According to an ML model of the study of a defect (r²SCAN, against HSE06's band edges), Bᵢ in CuGa₂AsTe₂ (space group I4̄m2) (remark: further charges may be stable) has an E_form (mid-gap Fermi level, growth conditions favoring the defect) of 3.79 eV.
At the ML-r²SCAN with HSE06 band edges level, Oᵢ in La₂SiO₅ (space group Cmc2₁) (growth conditions most conducive to defect formation) (remark: further charges may be stable) shows a ΔH_f (E_F = E_VBM + E_g/2) of 0.77 eV.
According to ML-r²SCAN with HSE06 band edges, C on O's site in SrWO4 (space group I41/a) (in the growth that favours it most) (remark: further charges may be stable) has a ΔH_f (E_F = E_VBM + E_g/2) of 4.03 eV.
At the ML-r²SCAN with HSE06 band edges level, La(Ca) in CaMg(CO₃)₂ (space group R3̄) (growth conditions most conducive to defect formation) (remark: further charges may be stable) shows a ΔH_f (E_F = E_VBM + E_g/2) of 0.68 eV.